Machine-learning estimates, not calculations

Co₂MnSi(111) [Fm-3m]/TlBr(110) [Pm-3m] interface | ML-r²SCAN+rVV10 (remark: this method failed a lab check: work of separation) | work of separation 1.16 J/m²
Sn(101) [I4₁/amd]/InTe(100) [Fm-3m] interface | ML-r²SCAN+rVV10 | work of separation 0.76 J/m²
P21212 Pd7Se4(110) on P63/mmc WS2(0001) | ML-r²SCAN+rVV10 (remark: this method failed a lab check: work of separation) | work of separation 0.65 J/m²
TaIr₃(100) [Pm-3m]/CoSi₂(111) [Fm-3m] interface | ML-r²SCAN+rVV10 | work of separation 4.67 J/m²
P63/mmc CrSb(10-10) on Im-3m Nb(110) | ML-r²SCAN+rVV10 | work of separation 2.87 J/m²
Pna21 ZnCl2(100) on Fm-3m Rb2PbCl6(111) | ML-r²SCAN+rVV10 | work of separation 0.44 J/m²
KAs(001) [P2₁2₁2₁]/ThOTe(001) [P4/nmm] interface | ML-r²SCAN+rVV10 | work of separation 0.39 J/m²
I4/mmm Ca4As2O(001) on P3121 Te(10-10) | ML-r²SCAN+rVV10 | work of separation 0.78 J/m²